To the reader: each result here is what a machine-learned model estimates the named functional would give, not a calculation or measurement. Some random noise has been added.

With the estimated r2SCAN functional, the segregation energy (negative when the best interface site is more stable than a site inside the semiconductor) for the Bi-on-Si substitution at the interface of amorphous Si0.9Ge0.1O2 on Si(001) (remark: an idealized interface; a learned potential made the glass) works out to -0.1 eV.
With the estimated r2SCAN functional, the interfacial dopant segregation energy for an interstitial S atom placed at the Y2Au-on-SiGe(001) interface (remark: an idealized interface) works out to -6.5 eV.
Our estimated r2SCAN estimate of the segregation energy (best interface site versus semiconductor bulk, negative values favour pile-up) for interstitial Ni at the Si(111) face beneath a layer of Ir2Si (remark: an idealized interface) is -1.6 eV.
Density functional theory with estimated r2SCAN puts the dopant segregation energy (positive if the dopant prefers the semiconductor interior to every interface site) for the Ta5Si3/Si(111) interface with Mg substituting for Si (remark: an idealized interface) at -2.68 eV.
The estimated r2SCAN prediction for the interfacial dopant segregation energy of HfGe2 (C49) on Si(110) with N on the Si sublattice at the interface (remark: an idealized interface) is -2.6 eV.
Within estimated r2SCAN, the dopant segregation energy for Al at an interstitial site at the junction of Os (hcp) and Si(110) (remark: an idealized interface) comes to -2.2 eV.
The short answer is that the estimated r2SCAN segregation energy (dopant energy at the best interface site minus that inside the semiconductor) for Hf3Si2 (U3Si2 type) on Ge(111) with As on the Ge sublattice at the interface (remark: an idealized interface) is -1.4 eV.
For N on a host lattice site sitting between the Pt7Cu film and the Si(110) surface (remark: an idealized interface), the interfacial dopant segregation energy at the estimated r2SCAN level of theory is -3.14 eV.
As for the Hf5Si3/Ge(110) interface with a single Ni interstitial (remark: an idealized interface), the bulk-to-interface transfer energy (dopant energy at the best interface site minus that in the semiconductor) with estimated r2SCAN comes out at -2.1 eV.
According to estimated r2SCAN, the segregation energy (best interface site versus semiconductor bulk, negative values favour pile-up) for one Si atom in place of a host Ge atom at the interface between RhSi and Ge(110) (remark: an idealized interface) equals about -0.29 eV.
In estimated r2SCAN, the segregation energy (energy change on moving the dopant from inside the semiconductor to its most stable interface site) associated with an interstitial Mo atom at the plane of contact between Yb and SiGe(001) (remark: an idealized interface) is -2.6 eV.
With the estimated r2SCAN functional, the interfacial segregation energy for an interstitial Hf atom at the Si(111) face beneath a layer of PtSn (relaxed from COD 1539840) (remark: an idealized interface) works out to -2.98 eV.
